Machine-learning estimates for materials that may not exist:

ML-r2SCAN run on gurimite (Ba3V2O8), (10-11)-oriented surface finished: ionisation energy = 4.73 eV
ML-r2SCAN run on CuZnO2 [P21/c], (11-1) surface finished: ionisation energy = 5.28 eV
ML-r2SCAN run on CaCO3 (100) [P-1] finished: ionisation energy = 6.42 eV
ML-r2SCAN run on NaH2PO4 (001) [P21/c] finished: ionisation energy = 7.41 eV
ML-r2SCAN+U run on LiMgPO4 (001) [Imma] finished: ionisation energy = 7.21 eV
ML-r2SCAN+rVV10 run on NaCrO2 (101) [Pnma] finished: ionisation energy = 2.64 eV
ML-r2SCAN+U run on Cu3Ge2Ta2O12 (110) [Pn-3] finished: ionisation energy = 6.75 eV
ML-r2SCAN+rVV10 run on In6Sn8S19 (001) [P-1] finished: ionisation energy = 5.46 eV
ML-r2SCAN+rVV10 run on TlGa2As3 (010) [Cc] finished: ionisation energy = 5.01 eV
ML-r2SCAN run on MgGa2HfN4 (110) [Pmn21] finished: ionisation energy = 5.20 eV
ML-r2SCAN run on InRe3N6 (20-21) [P6322] finished: ionisation energy = 4.73 eV
ML-r2SCAN+rVV10 run on Lu3O4F (11-1) [C2/c] finished: ionisation energy = 5.97 eV
ML-r2SCAN run on KBe4P3 [R-3m], (10-14) surface finished: ionisation energy = 3.74 eV
ML-r2SCAN+rVV10 run on Na2CaI4 [C2/m], (100) surface finished: ionisation energy = 6.83 eV
ML-r2SCAN run on Hf5Ti7N16 [Amm2], (110) surface finished: ionisation energy = 5.12 eV
ML-r2SCAN run on GdLiH2O2 [Pmc21], (110) surface finished: ionisation energy = 4.95 eV
ML-r2SCAN run on CaBePtO4 (001) [Pnma] finished: ionisation energy = 4.96 eV
ML-r2SCAN+rVV10 run on Rb4MgBeTe4 (0001) [P-3m1] finished: ionisation energy = 3.11 eV
ML-r2SCAN run on CuCdVO4 (010) [Cmcm] finished: ionisation energy = 5.74 eV
ML-r2SCAN+rVV10 run on CdInMoO4 (011) [Imma] finished: ionisation energy = 3.78 eV
ML-r2SCAN+rVV10 run on Be2Te7Cl6 (101) [Pnnm] finished: ionisation energy = 5.98 eV
ML-r2SCAN+rVV10 run on C16H15NO5 (10-2) [P21] finished: ionisation energy = 5.45 eV
ML-r2SCAN run on Cu2MgTiO4 (010) [P2/c] finished: ionisation energy = 4.61 eV
ML-r2SCAN run on Os2Te3Sn (100) [P21] finished: ionisation energy = 4.74 eV